| Crystal | Symmetry | System | Functional | Remark | Result |
|---|---|---|---|---|---|
| BaSr3Si4O12 | P-3 | - | ML-DFT-HSE06 | - | optical permittivity ε_opt 2.71 |
| Pt₉Sn₄In₄Zn₂Y | P1, No. 1 | - | ML-DFT-r2SCAN | - | K_0 125 GPa |
| BiCuO4 | P2/c | - | ML-G0W0 with spin-orbit coupling | - | predicted band gap 0.77 eV |
| amorphous Al₂O₃–SiO₂–B₂O₃ (40.4 mol% Al₂O₃, 52.9 mol% SiO₂, 6.6 mol% B₂O₃) | - | - | ML-r2SCAN with HSE06's shift | a learned potential made the glass; this method failed a lab check | predicted Tauc-plot optical bandgap 6.26 eV |
| TaScO₄ | I4₁md, No. 109 | Ta on the Sc site | ML-r2SCAN with HSE06 band edges | further charges may be stable | (0/−1) thermodynamic transition level above the valence band edge 4.22 eV |
| Sr₀.₅Pb₀.₅ZrO₃–KTa₀.₅Nb₀.₅O₃ heterointerface grown on Sr₀.₅Pb₀.₅Sn₀.₅Ti₀.₅O₃(001) | - | - | an ML model of a dielectric-dependent hybrid with spin–orbit coupling | this method failed a lab check | conduction band offset (KTa₀.₅Nb₀.₅O₃ relative to Sr₀.₅Pb₀.₅ZrO₃) -1.84 eV |
| SnAl₂CuSiAs₅ | P1, No. 1 | at 300 K | ML-r2SCAN+rVV10 | - | lattice contribution to thermal conductivity in the isotopically pure limit 17.1 W/mK |
| amorphous As₁₇Sb₁₄Se₆₉ (at.%) | - | - | an ML model of a learned potential | - | volumetric mass density 4.63 g cm⁻³ |